Estimates for ideal, clean interfaces

crystal  functional  remark  work of separation [J/m²]
Pbca PdSe2(001) on I-4 ZnIn2Se4(100)  ML-r2SCAN+rVV10  -  0.24
Mg(0001)/Pd2Si(0001)  ML-r2SCAN+rVV10  -  2.65
Cmcm ScGe2(010) on Pnma LaFeO3(100)  ML-r2SCAN+rVV10  this method failed a lab check: work of separation  1.88
β-W(100)/MnIr(112)  ML-r2SCAN+rVV10  -  5.1
R-3m CdCN2(01-12) on P21 HfZrO4(001) [ferroelectric hafnia (100)]  ML-r2SCAN+rVV10  -  0.99
MgPd(111)/HoTl(100)  ML-r2SCAN+rVV10  -  3.09
PtSn(10-10)/ZnSiAs2(110)  ML-r2SCAN+rVV10  this method failed a lab check: work of separation  1.56
Cu2ZnGeS4(001)/InPO4(011)  ML-r2SCAN+rVV10  -  0.56
P63/mmc Be(10-10) on R-3m RbLuSe2(10-14)  ML-r2SCAN+rVV10  this method failed a lab check: work of separation  0.69
WP2(111)/6H SiC(10-10)  ML-r2SCAN+rVV10  this method failed a lab check: work of separation  2.72
CrBr3(0001)/TiO2(101) (P42/mnm)  ML-r2SCAN+rVV10  -  0.25
PdCu3(100)/hexagonal NbN(10-11)  ML-r2SCAN+rVV10  -  3.48
ThNi2(10-10)/Cs2PbCl6(110)  ML-r2SCAN+rVV10  this method failed a lab check: work of separation  1.75
R-3m SmSI(0001) on Fm-3m K2Se(111)  ML-r2SCAN+rVV10  -  0.21
TaO2(100)/ScPd3(111)  ML-r2SCAN+rVV10  -  2.11
V3Sn(111)/Ir(111)  ML-r2SCAN+rVV10  -  5.39
Pt3Ge(101)/Pt(111)  ML-r2SCAN+rVV10  -  3.62
Zn(0001) on Sn-ended Ti2SnC(0001) (211 MAX structure)  ML-r2SCAN+rVV10  this method has passed no lab check, and failed one on pairs that react  1.13
NiAl(110) on Ta2O5(100) (B-type pentoxide structure)  ML-r2SCAN+rVV10  this method failed a lab check: a work of adhesion's change between two substrates  0.84
I4/mcm Co2B(101) on Fm-3m ZrC(100)  ML-r2SCAN+rVV10  -  3.51
Sr(111) on top of GaN(10−10)  ML-r2SCAN+rVV10  this method failed its lab check  1.72
P213 PtAl(110) on Pm-3m ScPd3(110)  ML-r2SCAN+rVV10  -  3.67
P-3m1 SrZn2P2(0001) on Cmc21 HfGeTe4(010)  ML-r2SCAN+rVV10  -  0.28
AgAlSe2(101)/YCuS2(100)  ML-r2SCAN+rVV10  -  0.51